Y3Tl2Pb3 (space group P63/mcm, hexagonal)
functional: ML-r2SCAN meta-GGA
shear modulus: 22.3 GPa

LiTi63 (space group Fmm2)
functional: ML-r2SCAN meta-GGA
resistivity ρ at 300 K: 132 μΩ-cm

tetragonal NiF2(110) deposited on cubic BaZrO3(100)
functional: ML-r2SCAN+rVV10 with HSE06 band edges
VBM of NiF2 relative to BaZrO3: -0.93 eV

MgSn15Pd2Rh6 (space group P2/c, monoclinic)
functional: ML-r2SCAN meta-GGA
unscreened plasma frequency: 3.26 eV

amorphous 85.7WO3-8.6Ta2O5-5.7Al2O3 (mol%)
functional: ML-r2SCAN meta-GGA
remark: a learned potential made the glass
DC dielectric constant: 10.5

Ti2Al3CuSi2B (space group P4/mmm, tetragonal)
functional: ML-r2SCAN meta-GGA
predicted bandgap: 0.00 eV

(NH4)2GaRh(NO2)6 (space group Fm-3, cubic)
functional: ML-HSE06 hybrid DFT
predicted bandgap: 4.29 eV

CoSi2(111)/SnS monolayer contact
functional: ML-r2SCAN+rVV10 with HSE06 band edges
remark: this method failed a lab check
Schottky barrier Φn: 1.32 eV

rhombohedral NiS(10-11) on a cubic CaSe(100) substrate
functional: ML-r2SCAN+rVV10 with HSE06 band edges
remark: this method failed a lab check
Schottky barrier Φn: 1.93 eV

Cd2SnSe2S (space group C2/m)
functional: ML-r2SCAN+rVV10
bulk modulus K: 40.2 GPa

AlS (space group Pnnm), (110) surface, from the bulk band edges
functional: ML-r2SCAN meta-GGA
valence band maximum below the vacuum level: 6.10 eV

AuP2 (space group P43212), Au vacancy
functional: ML-HSE06 hybrid DFT
remark: further charges may be stable
charge-state transition level (0/-) referenced to the VBM: 0.02 eV

CaZn4InSn3N3 (space group Pnma, orthorhombic)
functional: ML-r2SCAN meta-GGA
unscreened plasma frequency: 2.78 eV

AgCrBO3(OH) (space group P-1, triclinic)
functional: ML-r2SCAN+U
shear modulus: 57 GPa

Fe3Pd (space group Fm-3m, cubic), (111) surface plane
functional: ML-DFT (PBEsol)
specific surface energy: 2.37 J/m2

amorphous 51.7Al2O3-17.8Ta2O5-30.5SiO2 (mol%)
functional: an ML model of a learned potential
volumetric mass density: 4.00 g/cc

amorphous Ti93B7 alloy
functional: ML-r2SCAN meta-GGA
remark: a learned potential made the glass
volumetric mass density: 4.58 g/cc

Ga2Ru3Zn (space group P4/mmm, tetragonal), (110) surface plane
functional: ML-r2SCAN meta-GGA
adsorption energy E_ads of S at the r2SCAN level: -2.17 eV

MgZn4Te5 (space group P3m1), (11-20) surface
functional: an ML model of the study of adsorption in HSE06+D4 (starting from r2SCAN+rVV10's structures)
energy change on oxygen adsorption using the HSE06 hybrid functional with Grimme's D4 dispersion: 1.15 eV

UNBr (space group P4/nmm)
functional: ML-r2SCAN+U and PBEsol+U
total (electronic + ionic) dielectric constant: 24.7

TbCrGe (space group P4/nmm, tetragonal), neutral vacant Tb site (VTb), Tb-rich
functional: ML-r2SCAN meta-GGA
energy of formation: 3.76 eV

Ba6Te3SeS2 (space group C2/m), at 300 K
functional: ML-r2SCAN+rVV10
κL (isotopically pure): 3.2 W m⁻¹ K⁻¹

Ag2GeBr4 (space group P-4b2, tetragonal)
functional: ML-r2SCAN+rVV10
CBM effective mass: 0.64 m_0

Ru(0001)/Bi2Te3 monolayer contact
functional: ML-r2SCAN+rVV10 with HSE06 band edges
remark: this method failed a lab check
Schottky barrier Φn: -0.72 eV